Estimated by a model fitted to DFT

{"compound": "P63/mmc Ti3AlC2(0001)/P-3m1 MgBe2N2(0001)", "method": "estimated r2SCAN+rVV10", "remark": "this method failed a lab check: work of separation", "work of separation [J/m²]": 3.4}
{"compound": "Fm-3m Pt(111)/P63/mmc Li3P(0001)", "method": "estimated r2SCAN+rVV10", "remark": "this method failed a lab check: work of separation", "work of separation [J/m²]": 1.9}
{"compound": "I41/amd Sn(100)/Pm-3m VTc(110)", "method": "estimated r2SCAN+rVV10", "work of separation [J/m²]": 3.1}
{"compound": "R-3m PdCoO2(0001)/P63/mmc Ho(10-11)", "method": "estimated r2SCAN+rVV10", "work of separation [J/m²]": 5.9}
{"compound": "Pm-3m TmTl(111)/I4/mmm MoSi2(001)", "method": "estimated r2SCAN+rVV10", "work of separation [J/m²]": 2.6}
{"compound": "Pnma PtSi(101)/I4/m Ga2Te5(100)", "method": "estimated r2SCAN+rVV10", "remark": "this method failed a lab check: work of separation", "work of separation [J/m²]": 0.8}
{"compound": "P42/mnm TaO2(100)/P6/mmm YCu5(0001)", "method": "estimated r2SCAN+rVV10", "work of separation [J/m²]": 2}
{"compound": "F-43m GaSb(110) on R-3m NaHoS2(10-14)", "method": "estimated r2SCAN+rVV10", "work of separation [J/m²]": 0.3}
{"compound": "P6/mmm YCo5(0001)/R-3m MgAl2Se4(0001)", "method": "estimated r2SCAN+rVV10", "remark": "this method failed a lab check: work of separation", "work of separation [J/m²]": 1}
{"compound": "Pm-3m NdHg(100) on P4/nmm LaCuOSe(100)", "method": "estimated r2SCAN+rVV10", "remark": "this method failed a lab check: work of separation", "work of separation [J/m²]": 1.7}
{"compound": "Fm-3m LuS(100)/P213 RhSi(100)", "method": "estimated r2SCAN+rVV10", "work of separation [J/m²]": 2.2}
{"compound": "Im-3m Nb(111)/P-3m1 SrMg2N2(0001)", "method": "estimated r2SCAN+rVV10", "remark": "this method failed a lab check: work of separation", "work of separation [J/m²]": 2.2}
{"compound": "I4/mmm La2BiO2(103)/R-3m SmSI(0001)", "method": "estimated r2SCAN+rVV10", "remark": "this method failed a lab check: work of separation", "work of separation [J/m²]": 0.5}
{"compound": "R-3c Ti2O3(0001) on I-42d CuInS2(101)", "method": "estimated r2SCAN+rVV10", "remark": "this method failed a lab check: work of separation", "work of separation [J/m²]": 1.8}
{"compound": "I4/mmm In(001)/P42/mnm MgF2(100)", "method": "estimated r2SCAN+rVV10", "remark": "this method failed a lab check: work of separation", "work of separation [J/m²]": 0.2}
{"compound": "I-4 Zr3Te(100)/F-43m AlP(100)", "method": "estimated r2SCAN+rVV10", "remark": "this method failed a lab check: work of separation", "work of separation [J/m²]": 2.7}